These calculated values have been blurred a little, so none is exact

Q: What does approximate HSE06 give for Al on Si's site next to B on Si's site in 4H-SiC [P63mc]?
A: The (0/1-) acceptor level above the valence band is 0.19 eV.

Task: estimate the approximate HSE06 result for a H interstitial neighboring a Be-for-B substitution in boron nitride [F-43m].
Answer: pair binding energy for Be_{B}¹⁻ + H_{i}¹⁺ -> (Be_{B}-H_{i})⁰ (> 0 is attractive) 1.78 eV

Q: What does approximate HSE06 give for a Ti-for-Ga substitution neighboring an In-for-Ga substitution in beta-gallia?
A: The (1+/0) donor level above the valence band is 3.52 eV.

Task: estimate the approximate HSE06 result for the Al vacancy neighboring a S-for-N substitution in 2H-aluminum nitride (remark: S_N–v_Al can rearrange into a lower defect; v_Al can rearrange into a lower defect).
Answer: pair binding energy for S_{N}¹⁺ + V_{Al}³⁻ -> (S_{N}-V_{Al})²⁻ (> 0 is attractive) 3.21 eV

Q: What does approximate HSE06 give for a H interstitial neighboring a Si-for-Al substitution in θ-aluminium oxide [C2/m] (remark: at or just beyond a band edge in HSE06)?
A: The (0/2-) transition level below the conduction band is -0.15 eV.

Q: What does approximate HSE06 give for a single vacancy neighboring a substitutional Ga atom in diamond cubic silicon?
A: The pair binding energy for neutral pair from neutral constituents (> 0 is attractive) is 1.39 eV.

Q: What does approximate r2SCAN give for Ru migration by the interstitial mechanism in GaP [F-43m] (zinc-blende, charge 0, unpaired electrons: 2)?
A: The E_m (3D) is 1.4 eV.

Task: estimate the approximate HSE06 result for N on O's site next to a vacancy of La in rhombohedral LaAlO3 [R-3c].
Answer: (1+/3-) transition level above the valence band 2.24 eV